Calculated results with some random noise added

{"compound": "monoclinic HfO2", "system": "In_Hf–N_O pair", "method": "approximate HSE06", "binding energy Eb for In_Hf′ + N_O^{••••} ⇌ (In_Hf–N_O)^{•••} (> 0 is attractive) [eV]": 2.22}